Values estimated by a neural network (not calculations):

formula, space group, system, functional, remark, result
MnCu2BiBr4Cl4, P21/m, -, ML-r²SCAN, -, static εr 13.1
RuPaSiP₇, "P-3, #147", "protactinium–ruthenium anti-site defect pair, charge: 0", ML-r²SCAN, -, formation energy of a pair of neighbouring anti-site defects 3.26 eV
C16H20Po6N6O22Zn, P-1, -, ML-r²SCAN+rVV10, -, mh* 4.2 m₀
Cr2GeO5, I41/amd, -, ML-r²SCAN, -, predicted electronic band gap 2.24 eV
FeGa₆AlP₈, "P-43m, #215", substitutional Mg on the Ga site (Mg(Ga)), ML-HSE06, further charges may be stable, E(0/-) - E_VBM 0.09 eV
In(101) contact on In₄Sn₃O₁₂(100), -, -, ML-r²SCAN+rVV10 with HSE06 band edges, this method failed a lab check, ΦBn -0.51 eV
Al₃Ni on an a-Al₂O₃ substrate, -, -, ML-r²SCAN, a learned potential made the glass, rigid work of separation 1.49 J/m²
ScZn4FeNi16C, P4/mmm, -, ML-r²SCAN, -, Drude plasma frequency 2.78 eV